Neural-network predictions:

Within ML-r2SCAN, GdNb(PO4)2 in C2/m is found to have an estimated bandgap energy of 0.77 eV.
Ca<sub>2</sub>Si<sub>2</sub>SnO<sub>8</sub> in #12 was studied in ML-r2SCAN+rVV10, where its estimated bandgap energy equals 4.34 eV.
NbNaCs<sub>2</sub>OF<sub>5</sub> in #107 was studied in ML-r2SCAN, where its estimated bandgap energy equals 1.45 eV.
Hf2Ni3Si in Pm was studied in ML-r2SCAN, where its estimated bandgap energy equals 0.00 eV.
Within ML-r2SCAN, Ti<sub>4</sub>P<sub>2</sub>O<sub>11</sub> in #15 is found to have an estimated bandgap energy of 0.21 eV.
CaLaCuTe2Se in Cmcm was studied in ML-r2SCAN+rVV10, where its estimated bandgap energy equals 0.94 eV.
Within ML-r2SCAN, Al<sub>2</sub>PtPdNi<sub>2</sub>Mo<sub>2</sub> in #115 is found to have an estimated bandgap energy of 0.00 eV.
BaY2Ag2 in Cmc21 was studied in ML-r2SCAN, where its estimated bandgap energy equals 0.00 eV.
Within ML-r2SCAN, CsRbBi2 in P21 is found to have an estimated bandgap energy of 0.59 eV.
Within ML-r2SCAN+rVV10, Ag2O in Pn-3m is found to have an estimated bandgap energy of 0.18 eV.
Within ML-r2SCAN, In<sub>16</sub>Hf<sub>5</sub>Ge<sub>6</sub>C<sub>3</sub> in #166 is found to have an estimated bandgap energy of 0.00 eV.
Within ML-r2SCAN, ZnNiGe<sub>9</sub>Ir<sub>6</sub>Ru in #47 is found to have an estimated bandgap energy of 0.00 eV.
RbFeO<sub>4</sub>Se in #14 was studied in ML-r2SCAN+U+rVV10, where its estimated bandgap energy equals 2.65 eV.
FeGaBaO<sub>4</sub> in #146 was studied in ML-r2SCAN, where its estimated bandgap energy equals 2.62 eV.
Zn<sub>2</sub>La<sub>5</sub>N<sub>2</sub> in #46 was studied in ML-r2SCAN+rVV10, where its estimated bandgap energy equals 0.00 eV.
GaCaOAs in #29 was studied in ML-r2SCAN+rVV10, where its estimated bandgap energy equals 1.76 eV.
Within ML-r2SCAN0, Ga<sub>2</sub>Zn<sub>2</sub>O<sub>5</sub> in #36 is found to have an estimated bandgap energy of 4.40 eV.
Li4Ag4P3 in P-1 was studied in ML-r2SCAN, where its estimated bandgap energy equals 0.00 eV.
CsCuIn2Se4 in Ima2 was studied in ML-r2SCAN, where its estimated bandgap energy equals 1.13 eV.
Within ML-r2SCAN, ordered K<sub>1.5</sub>Na<sub>0.5</sub>ThO<sub>3</sub> in #15 is found to have an estimated bandgap energy of 4.28 eV.
Within ML-r2SCAN, Re<sub>6</sub>Sr<sub>2</sub>BaO<sub>15</sub> in #1 is found to have an estimated bandgap energy of 1.01 eV.
Within ML-r2SCAN, ThLiNaS<sub>3</sub> in #14 is found to have an estimated bandgap energy of 2.93 eV.
Within ML-r2SCAN, Au<sub>4</sub>Cu<sub>5</sub>Si in #65 is found to have an estimated bandgap energy of 0.00 eV.
Sc<sub>2</sub>Cs<sub>2</sub>As<sub>2</sub>S in #139 was studied in ML-r2SCAN+rVV10, where its estimated bandgap energy equals 0.00 eV.
Th<sub>2</sub>Li<sub>2</sub>As<sub>3</sub>O in #129 was studied in ML-r2SCAN, where its estimated bandgap energy equals 0.00 eV.
Ba3Al2InFeO9 in C2/m was studied in ML-r2SCANh, where its estimated bandgap energy equals 3.61 eV.
Within ML-r2SCAN+rVV10, Ba3ScBi3 in Cmce is found to have an estimated bandgap energy of 1.01 eV.
Within ML-r2SCAN, CaCdZnAs2 in I41/acd is found to have an estimated bandgap energy of 0.85 eV.
Mg3PtN in Pm-3m was studied in ML-PBEsol, where its estimated bandgap energy equals 0.00 eV.
CaLa2Cr2Cu4O9 in P-1 was studied in ML-r2SCAN+U, where its estimated bandgap energy equals 1.49 eV.
Sn<sub>2</sub>BaO<sub>5</sub> in #12 was studied in ML-r2SCAN, where its estimated bandgap energy equals 2.06 eV.
Within ML-r2SCAN, InPd<sub>4</sub>Mg<sub>3</sub> in #139 is found to have an estimated bandgap energy of 0.00 eV.